Formula  Space group  Method  Bulk modulus [GPa]
molybdenum rhodium silicide (MoRhSi)  Fdd2, No. 43  ML-r2SCAN  253